Machine-learning estimates, not calculations

Formula & Space group & System & Functional & Result \\
\hline
monoclinic hafnium oxide & - & complex of lithium substituting for hafnium and lithium substituting for hafnium & surrogate HSE06 hybrid DFT & binding energy E$_b$ for Li$_{Hf}$ (q = 0) + Li$_{Hf}$ (q = +1) → (Li$_{Hf}$-Li$_{Hf}$) (q = +1) (isolated defects minus complex) 1.13 eV \\
4H-silicon carbide & P6$_3$mc & complex of germanium substituting for carbon and potassium at an interstitial site & ML-predicted HSE06 hybrid DFT & binding energy E$_b$ for neutral defects (isolated defects minus complex) 0.2 eV \\
alpha-alumina & - & complex of hafnium substituting for aluminum and tungsten substituting for aluminum & ML-estimated HSE06 hybrid DFT & binding energy E$_b$ for E$_F$ at the CBM (isolated defects minus complex) 1.48 eV \\